Within ML-r²SCAN, CrNa5O6 (P2/m, monoclinic) is found to have a hole mass of 9.5 m_e.